{"compound": "monoclinic ThHfO4", "space_group": "P2/c, no. 13", "system": "germanium incorporated on the hafnium sublattice (Ge(Hf))", "method": "ML-r²SCAN with HSE06 band edges", "remark": "further charges may be stable", "(0/-) thermodynamic transition level above the valence band edge [eV]": 4.33}
{"compound": "InTaO4", "space_group": "P2/c", "system": "O vacancy", "method": "ML-r²SCAN with HSE06 band edges", "remark": "further charges may be stable", "(0/-) thermodynamic transition level above the valence band edge [eV]": 4.70}
{"compound": "orthorhombic Rb6Mg6Te9S8", "space_group": "Cmc2_1, no. 36", "system": "carbon incorporated on the tellurium sublattice (C(Te))", "method": "ML-r²SCAN+rVV10 with HSE06 band edges", "remark": "further charges may be stable", "(0/-) thermodynamic transition level above the valence band edge [eV]": 1.18}
{"compound": "CuScS2", "space_group": "P3m1", "system": "Mg on Sc's site", "method": "ML-DD-RSH-CAM", "remark": "further charges may be stable", "(0/-) thermodynamic transition level above the valence band edge [eV]": 0.11}
{"compound": "NaTaS5", "space_group": "P21/c", "system": "Ta vacancy", "method": "ML-HSE06", "remark": "further charges may be stable", "(0/-) thermodynamic transition level above the valence band edge [eV]": 0.82}
{"compound": "orthorhombic PdBr4", "space_group": "Fdd2, no. 43", "system": "bromine-site vacancy (V(Br))", "method": "ML-r²SCAN with HSE06 band edges", "remark": "further charges may be stable", "(0/-) thermodynamic transition level above the valence band edge [eV]": 1.25}
{"compound": "hexagonal Y3CuSiSe7", "space_group": "P6_3, no. 173", "system": "copper-site vacancy (V(Cu))", "method": "ML-DD-RSH-CAM", "remark": "further charges may be stable", "(0/-) thermodynamic transition level above the valence band edge [eV]": 0.28}
{"compound": "monoclinic K1.5Na0.5CrO4", "system": "nickel incorporated on the sodium sublattice (Ni(Na))", "method": "ML-DD-RSH-CAM", "remark": "further charges may be stable", "(0/-) thermodynamic transition level above the valence band edge [eV]": 6.82}